Surrogate-model predictions

Calculations on interstitial N diffusion in HfO2 [Pca21] (polar orthorhombic, charge -3) with ML-predicted r2SCAN yield a migration barrier of 1.33 eV.

With ML-HSE06, we obtain for Na on Ga's site next to Ta on Ga's site in zinc-blende GaAs [F-43m] an energy lowering upon pairing, Na_Ga(-2) + Ta_Ga(+2) → Na_Ga–Ta_Ga(0) of 1.18 eV.

Calculations on diffusing N interstitials in the -2 charge state in SiC [F-43m] (3C) with ML-HSE06 yield a long-range migration barrier of 2.28 eV.

Calculations on one Ti atom in place of a host Ga atom next to P substituting for O in β-Ga2O3 [C2/m] with ML-HSE06 (remark: shallow levels aren't counted) yield a +6/+4 ionization level above the VBM of 1.16 eV.

With surrogate HSE06, we obtain for the 1NN complex of one Fe atom in place of a host Al atom with Li at a site normally held by Al in wurtzite AlN [P63mc] a complex binding energy, Fe_Al(0) + Li_Al(+1) → Fe_Al–Li_Al(+1) of 0.42 eV.

Calculations on a complex of substitutional Ca on the B sublattice and an O_As substitution in zinc-blende BAs with estimated HSE06 yield a binding energy at E_F = the valence band's top of 2.13 eV.

Calculations on Cl at a site normally held by O with Ge on the Zn sublattice as its nearest neighbour in wurtzite ZnO with ML-HSE06 (remark: shallow levels aren't counted) yield a depth of the +3/+1 level below the CBM of 0.82 eV.

With surrogate HSE06, we obtain for Ga on Ce's site next to Hf on Ce's site in ceria (CeO2) a binding energy in the neutral charge state of 0.41 eV.

With ML-HSE06, we obtain for Sn in place of one Zn atom beside Sn in place of one Ga atom in crystalline InGaZnO4, with Ga and Zn ordered in rows a binding energy evaluated at the conduction band's bottom of -0.27 eV.

Calculations on an In_Zr substitution next to W in place of one Zr atom in monoclinic ZrO2 with ML-estimated HSE06 (remark: shallow levels aren't counted) yield a (+1/0) level measured from the valence band maximum of 3.17 eV.

With ML-HSE06, we obtain for the V_Si defect adjacent to a single Sn atom replacing Si in α-quartz SiO2 [P3221] a pair binding energy for a Fermi level at the conduction band's bottom of -0.25 eV.

Calculations on the interstitial Sb atom carrying total charge +3 in TiO2 (anatase) with ML-estimated HSE06 yield a long-range migration barrier of 1.35 eV.

Calculations on the nearest-neighbour configuration of the In-on-Zr substitution and C on the Hf sublattice in HfZrO4 [Pc] (an ordered alloy) with ML-predicted HSE06 yield a binding energy (Fermi level at mid-gap) of 0.39 eV.

With surrogate HSE06, we obtain for vanadium in an interstitial position next to substitutional scandium in c-Si a binding energy of the complex for neutral defects (positive if bound) of 1.76 eV.

With estimated HSE06, we obtain for C replacing a S atom next to an I_S substitution in 2H-MoS2 [P63/mmc] an energy gain upon C_S(-2) + I_S(+1) → C_S–I_S(-1) of 1.06 eV.

With ML-predicted HSE06, we obtain for one Al atom in place of a host In atom immediately neighbouring substitutional Mg on the In site in zinc-blende InP a binding energy (positive if they attract) (Al_In(0) + Mg_In(-1) → Al_In–Mg_In(-1)) of -0.01 eV.

With ML-HSE06, we obtain for N occupying one O site as a nearest neighbour of Cl at a site normally held by O in bixbyite Sc2O3 (remark: shallow levels aren't counted) an energy of the +5/+3 transition above the valence band top of 1.11 eV.

Calculations on Ge on In's site next to Te on O's site in bixbyite In2O3 with ML-HSE06 yield a binding energy (positive if they attract) (between neutral defects) of 0.61 eV.

Calculations on Cl on the As sublattice next to a vacant As site in In0.5Ga0.5As, with In and Ga in alternate (001) planes (the real alloy is mostly random) with ML-estimated HSE06 (remark: shallow levels aren't counted) yield a ε(+2/+1) above the valence band maximum of 0.32 eV.

With ML-HSE06, we obtain for C on Al's site next to Re on Al's site in sapphire (Al2O3) a stabilization energy of the pair in C_Al(+1) + Re_Al(+3) → C_Al–Re_Al(+4) of 0.13 eV.

Calculations on S substituting for O in the first coordination shell of Nb substituting for Ge in quartz-type GeO2 with estimated HSE06 yield a binding energy (positive if they attract) (Nb_Ge(0) + S_O(0) → Nb_Ge–S_O(0)) of 0.29 eV.

Calculations on an extra, interstitial gallium atom paired with a hydrogen interstitial in wurtzite GaN with surrogate HSE06 (remark: shallow levels aren't counted) yield a transition level for +2/0 relative to the VBM of 2.55 eV.

Calculations on Cd on Zn's site next to interstitial Ni in ZnTe [F-43m] with estimated HSE06 (remark: shallow levels aren't counted) yield a ε(+2/+1) − E_V of 0.21 eV.

Calculations on the nearest-neighbour pair of Mg substituting for Si and Fe at a site normally held by Si in β-Si3N4 with estimated HSE06 yield a binding energy of the complex formed via Fe_Si(0) + Mg_Si(-1) → Fe_Si–Mg_Si(-1) of 0.74 eV.